Approximate values: calculated results with some random noise added.

Based on approximate DFT-r2SCAN, the migration barrier for 3D diffusion for diffusion of interstitial argon in zinc blende AsGa (F-43m, net charge 0) is estimated at about 0.76 eV.
Here the migration barrier for 3D diffusion for As migration by the interstitial mechanism in Ge (Fd-3m, diamond-cubic, charge +1) is given by approximate DFT-HSE06 as about 0.1 eV.
Result for N migration by the interstitial mechanism in WS2 (P63/mmc, bulk 2H, charge 0, unpaired electrons: 1), approximate DFT-r2SCAN level, migration energy barrier E<sub>m</sub> parallel to the (0 0 1) plane: 2.61 eV.
What does approximate DFT-HSE06 give for the energy barrier for migration along [0 0 1] of diffusion of interstitial arsenic in ordered ferroelectric Hf<sub>0.5</sub>Zr<sub>0.5</sub>O<sub>2</sub> (Pc, singly negative)? about 0.19 eV.
Approximate DFT-r2SCAN | diffusion of interstitial tin in 4H-CSi (P6<sub>3</sub>mc, net charge 0) (remark: r2SCAN's barrier changed by +0.55 eV from the smaller supercell to the larger, so it may not be converged in the cell's size) | migration energy barrier E<sub>m</sub> parallel to the (0 0 1) plane | about 2.48 eV
Using approximate DFT-HSE06, we find that the migration energy barrier E<sub>m</sub> parallel to the (0 0 1) plane for diffusion of interstitial helium in rhombohedral FOY (R-3m, net charge 0) is 1.69 eV.
When diffusion of interstitial gold in wurtzite OZn (P6<sub>3</sub>mc, singly positive) is treated with approximate DFT-r2SCAN, the migration barrier for 3D diffusion is about 0.95 eV.
For the migration barrier for 3D diffusion for V<sub>N</sub>-mediated C<sub>N</sub> diffusion in rock salt NZr (Fm-3m), the approximate DFT-r2SCAN value is 4.26 eV.
Approximate DFT-HSE06 puts the migration barrier for 3D diffusion for diffusion of interstitial platinum in corundum Al<sub>2</sub>O<sub>3</sub> (R-3c, net charge 0) (remark: r2SCAN's barrier changed by +0.32 eV from the smaller supercell to the larger, so it may not be converged in the cell's size) at about 1.03 eV.
Within the approximate DFT-HSE06 approximation, the migration barrier for 3D diffusion for diffusion of interstitial copper in zinc blende AlAs (F-43m, singly positive) takes the value about 0.53 eV.
In approximate DFT-r2SCAN, the migration barrier for 3D diffusion associated with diffusion of interstitial iron in bixbyite O<sub>3</sub>Y<sub>2</sub> (Ia-3, triply positive, unpaired electrons: 5) is about 1.2 eV.
In the approximate DFT-r2SCAN description of diffusion of interstitial lithium in rutile GeO<sub>2</sub> (P4<sub>2</sub>/mnm, singly positive), the energy barrier for migration along [0 0 1] is about 0.37 eV.
